Surrogate-model predictions

When the trigonal NiTe₂(0001)/orthorhombic Nb₂B₃(010) interface is calculated with surrogate r2SCAN+rVV10, the interface separation energy is 2.59 J/m^2.
We ran surrogate r2SCAN+rVV10 on Pm-3m ScPd3(110) on I4/mcm Co2B(211) and found that its interface separation energy is 3.4 J/m^2.
When the tetragonal MoO₂(100)/tetragonal TaO₂(100) interface is calculated with surrogate r2SCAN+rVV10, the interface separation energy is 1.48 J/m^2.
We ran surrogate r2SCAN+rVV10 on the monoclinic HfTe₃(001)/tetragonal TaRu(111) interface and found that its interface separation energy is 1.88 J/m^2.